monoclinic ThZr$_{3}$Pd$_{2}$Se$_{12}$ (C2/m) by ML-r²SCAN+rVV10 => K 34 GPa
CaYScZn (P4mm) by ML-r2SCAN => K 40 GPa
Y3PtZn3Ge2 (P-62m) by ML-r2SCAN => K 93 GPa
Y2Ti12AlN15 (C2/m) by ML-r2SCAN => K 261 GPa